Surrogate-model predictions

Q: What does estimated HSE06 give for the F-Mn pair (F(O)–Mn(i)) in cubic In2O3?
A: The Eb (positive means attraction) for Fermi level at the host's own trapped hole's level is -1.66 eV.

Q: What does ML-predicted HSE06 give for the Ca-Zn pair (Ca(Al)–Zn(Al)) in alpha-Al2O3 (space group R-3c, #167) (remark: shallow levels aren't counted)?
A: The Ec − ε(+1/0) is 7.44 eV.

Q: What does ML-predicted HSE06 give for I on O's site next to interstitial O in monoclinic HfO2 (space group P21/c)?
A: The Eb (positive means attraction) for (I(O)-O(i))[+7] from I(O)[+5] + O(i)[+2] is 0.55 eV.

Task: estimate the surrogate HSE06 result for the Se-Na pair (Se(As)–Na(i)) in cubic GaAs.
Answer: Eb (positive means attraction) for Fermi energy at the conduction band edge -0.06 eV

Task: estimate the surrogate HSE06 result for the Ag-S pair (Ag(Al)–S(N)) in wurtzite AlN (space group P6_3mc, #186).
Answer: Eb (positive means attraction) for (Ag(Al)-S(N))[-1] from Ag(Al)[-2] + S(N)[+1] 1.68 eV

Q: What does surrogate HSE06 give for I on O's site next to interstitial Ni in hexagonal La2O3 (space group P-3m1) (remark: shallow levels aren't counted)?
A: The ε(+6/+5) − Ev is 0.28 eV.

Q: What does surrogate HSE06 give for Na diffusing interstitially in tetragonal ZrO2 (charge state +1)?
A: The migration barrier is 1.91 eV.

Q: What does ML-estimated HSE06 give for the Mg-Na pair (Mg(Ga)–Na(Ga)) in InGaZnO4 (space group P2/m, #10) (modeled as an ordered alloy) (remark: shallow levels aren't counted)?
A: The ε(-2/-3) − Ev is 1.66 eV.

Q: What does surrogate HSE06 give for the Sc-Te pair (Sc(Si)–Te(C)) in 4H-SiC?
A: The Eb (positive means attraction) for (Sc(Si)-Te(C))[+1] from Sc(Si)[-1] + Te(C)[+2] is 1.41 eV.

Task: estimate the ML-r²SCAN result for La diffusing interstitially in zincblende GaP (charge state +3).
Answer: migration barrier 1.46 eV

Q: What does ML-predicted HSE06 give for Re on Ca's site next to S on F's site in CaF2 (space group Fm-3m)?
A: The Eb (positive means attraction) for (Re(Ca)-S(F))[+4] from Re(Ca)[+3] + S(F)[+1] is -0.07 eV.

Task: estimate the ML-HSE06 result for the B-Se pair (B(Be)–Se(O)) in wurtzite BeO (space group P6_3mc, #186) (remark: shallow levels aren't counted).
Answer: ε(-3/-4) − Ev 8.98 eV